These calculated values have been blurred a little, so none is exact

Crystal & Space group & Case & Theory & Remark & Result \\
\hline
Hf0.5Zr0.5O2 in hafnia's polar orthorhombic form, with Hf and Zr in alternate (001) planes & - & first-neighbour pair formed by substitutional C on the O site and the Al_Zr substitutional defect & approximate HSE06 & the host may rearrange around Al_Zr–C_O(+5); Al_Zr–C_O(+5) may not be converged & +5/+3 level, VBM-referenced 2.36 eV \\
bixbyite In2O3 & - & C-on-O substitution in the first coordination shell of substitutional W on the In site & approximate HSE06 & a level of C_O–W_In may be missing & binding energy for all-neutral constituents 2.74 eV \\
GaN & - & Sc_Ga-V_Ga pair in the -3 charge state, wurtzite & approximate r2SCAN & - & diffusion barrier (within the (0 0 1) plane) 1.7 eV \\
4H-SiC & P63mc & B on C's site next to Cl on C's site & approximate HSE06 & - & complex binding energy for total charge 0 0.54 eV \\
monoclinic HfO2 & - & vacancy on the O sublattice directly beside a vacancy left by a missing O atom & approximate HSE06 & - & fixed-charge binding energy for v_O(-1) + v_O(-1) → v_O–v_O(-2) 0.91 eV \\
hexagonal La2O3 & P-3m1 & nearest-neighbor pair of a vacant O site and Si substituting for La & approximate HSE06 & - & transition level above valence band (+1/-1) 4.48 eV \\
InGaZnO4 & P2/m & Li_Zn substitutional defect and a single Sn atom replacing In side by side, an ordered alloy & approximate HSE06 & - & Fermi-level-dependent binding energy at the conduction band's bottom 0.45 eV \\
α-Al2O3 & R-3c & Al monovacancy in the first coordination shell of the Cl-on-O substitution & approximate HSE06 & Cl_O–v_Al can rearrange into a lower defect; v_Al can rearrange into a lower defect & complex binding energy, Cl_O(+1) + v_Al(-1) → Cl_O–v_Al(0) 3.81 eV \\
β-Ga2O3 & - & nearest-neighbor pair of a H interstitial and In in place of one Ga atom & approximate HSE06 & - & binding energy for E_F pinned at mid-gap -0.21 eV \\
diamond cubic Si & Fd-3m & Au on Si's site next to Ga on Si's site & approximate HSE06 & - & binding energy of the complex formed via Au_Si(-1) + Ga_Si(-1) → Au_Si–Ga_Si(-2) 0.71 eV \\
zinc-blende InP & - & nearest-neighbour pair of P at a site normally held by In and Be occupying one In site & approximate HSE06 & - & ε(0/-1) measured down from the conduction band edge 0.9 eV \\
bixbyite Y2O3 & - & nearest-neighbor pair of zirconium at an yttrium site and silicon at an yttrium site & approximate HSE06 & - & ε(0/-1) measured down from the conduction band edge 0.91 eV \\